At the ML-r²SCAN+rVV10 with HSE06 band edges level, tetragonal Mo₂N(001)/orthorhombic Cu₂CdSiSe₄(110) (remark: this method failed a lab check) shows a ΦBn of 0.38 eV.